Estimates for ideal, clean interfaces

TiTc (100)/Ta3B2 (110); surrogate r2SCAN+rVV10; work of interfacial separation 5.57 J m-2
NiB (010)/In2O3 (110); surrogate r2SCAN+rVV10 (remark: this method failed a lab check: work of separation); work of interfacial separation 1.36 J m-2
BaNbO3 (100)/HfSi2 (010); surrogate r2SCAN+rVV10; work of interfacial separation 2.24 J m-2
K2Te (110)/Ag2SeO4 (011); surrogate r2SCAN+rVV10; work of interfacial separation 1.06 J m-2